formula & method & remark & n-type Schottky barrier height [eV] \\
\hline
1L-MoSi2N4/ZrN(100) & ML-r²SCAN+rVV10 with HSE06 band edges & this method failed a lab check & -0.14 \\
1L-ZrS3/Cu(110) & ML-r²SCAN+rVV10 with HSE06 band edges & this method failed a lab check & 0.22 \\
1L-SnSe2/Pd(100) & ML-r²SCAN+rVV10 with HSE06 band edges & this method failed a lab check & 0.15 \\
monolayer InSe on Ir(110) & ML-r²SCAN+rVV10 with HSE06 band edges & this method failed a lab check & 0.70 \\
1L-HfS2/PdBi2 & ML-r²SCAN+rVV10 with HSE06 band edges & this method failed a lab check & 0.24 \\
1L-antimonene/ZrSiS & ML-r²SCAN+rVV10 with HSE06 band edges & this method failed a lab check & 1.28 \\
1L-antimonene/Cr(100) & ML-r²SCAN+rVV10 with HSE06 band edges & this method failed a lab check & 1.11 \\
1L-SnS2/Hf(10-10) & ML-r²SCAN+rVV10 with HSE06 band edges & this method failed a lab check & 0.77 \\
1L-PdS2/TiC(100) & ML-r²SCAN+rVV10 with HSE06 band edges & this method failed a lab check & 0.59 \\
1L-ZrS3/Sn(101) & ML-r²SCAN+rVV10 with HSE06 band edges & this method failed a lab check & 0.10 \\
1L-TiS3/Pt(111) & ML-r²SCAN+rVV10 with HSE06 band edges & this method failed a lab check & 0.24 \\
monolayer WSi2N4 on Td-MoTe2 & ML-r²SCAN+rVV10 with HSE06 band edges & this method failed a lab check & 1.68 \\
1L-α-In2Se3 (tetrahedral In down)/IrTe2 & ML-r²SCAN+rVV10 with HSE06 band edges & this method failed a lab check & 0.96 \\
monolayer Bi2Se3 on Ti3C2Cl2 & ML-r²SCAN+rVV10 with HSE06 band edges & this method failed a lab check & -0.62 \\
1L-PbI2/Co(0001) & ML-r²SCAN+rVV10 with HSE06 band edges & this method failed a lab check & -0.04 \\
1L-GaTe/Sn(100) & ML-r²SCAN+rVV10 with HSE06 band edges & this method failed a lab check & 0.64 \\
1L-MoSSe (S side down)/NiTe2 & ML-r²SCAN+rVV10 with HSE06 band edges & this method failed a lab check & 0.40 \\
1L-ZrS2/Ta2Se & ML-r²SCAN+rVV10 with HSE06 band edges & this method failed a lab check & 0.26 \\
1L-GaTe/RhTe2 & ML-r²SCAN+rVV10 with HSE06 band edges & this method failed a lab check & 1.07 \\
1L-ZrNCl/Hf(0001) & ML-r²SCAN+rVV10 with HSE06 band edges & this method failed a lab check & -0.25 \\
1L-MoSi2N4/Td-MoTe2 & ML-r²SCAN+rVV10 with HSE06 band edges & this method failed a lab check & 1.03 \\
monolayer HfSe2 on Ti2CCl2 & ML-r²SCAN+rVV10 with HSE06 band edges & this method failed a lab check & 0.25 \\
1L-MoSSe (Se side down)/Ta2Se & ML-r²SCAN+rVV10 with HSE06 band edges & this method failed a lab check & 0.41 \\
1L-MoSSe (S side down)/VS2 & ML-r²SCAN+rVV10 with HSE06 band edges & this method failed a lab check & 1.11 \\
monolayer MoSi2N4 on RuO2(110) & ML-r²SCAN+rVV10 with HSE06 band edges & this method failed a lab check & 1.49 \\
1L-SnSe2/NiSi2(110) & ML-r²SCAN+rVV10 with HSE06 band edges & this method failed a lab check & 0.12 \\
1L-ZrS3/Bi(01-12) & ML-r²SCAN+rVV10 with HSE06 band edges & this method failed a lab check & 0.11 \\
1L-MoTe2/VN(100) & ML-r²SCAN+rVV10 with HSE06 band edges & this method failed a lab check & 0.30 \\
monolayer BiOCl on NiTe2 & ML-r²SCAN+rVV10 with HSE06 band edges & this method failed a lab check & -0.01 \\
1L-phosphorene/MoSi2(110) & ML-r²SCAN+rVV10 with HSE06 band edges & this method failed a lab check & 0.50 \\
1L-WSe2/Ru(0001) & ML-r²SCAN+rVV10 with HSE06 band edges & this method failed a lab check & 0.84 \\
1L-ZrS3/Au(100) & ML-r²SCAN+rVV10 with HSE06 band edges & this method failed a lab check & 0.17 \\